Calculated results with some random noise added

Crystal, Space group, System, Method, Remark, Result
monoclinic HfO2, P21/c, Si on Hf's site next to Ta on Hf's site, approximate HSE06 hybrid DFT, -, trap level Et − Ev (0/−1) 4.99 eV
Al2O3, R-3c, "S migration by the interstitial mechanism, corundum, charge +2", approximate r2SCAN meta-GGA, -, 3D migration barrier 2.38 eV
HfZrO4, Pc, "F on O's site next to Sc on Hf's site, an ordered alloy", approximate HSE06 hybrid DFT, -, binding energy of the complex for neutral pair from neutral constituents (positive if bound) 4.97 eV
3C-SiC, "F-43m, no. 216", "interstitial Cl diffusion, 1- charge state", approximate r2SCAN meta-GGA, "At the lowest form or the saddle a carrier is only weakly bound, and spreads over much of the supercell", 3D migration barrier 1.58 eV
diamond cubic Si, "Fd-3m, no. 227", As–B defect pair (As_Si–B_Si), approximate HSE06 hybrid DFT, -, binding energy of the complex for EF = Ev + Eg/2 (positive if bound) -0.07 eV